Neural-network predictions for materials that may not exist:

SmNiGe in Pnma / ML-DFT (r2SCAN) / L* (CIELAB colour) 72
Tc2SnHg2Pd in Pmmm / ML-r2SCAN+rVV10 / DOS at the Fermi level 0.54 per eV per atom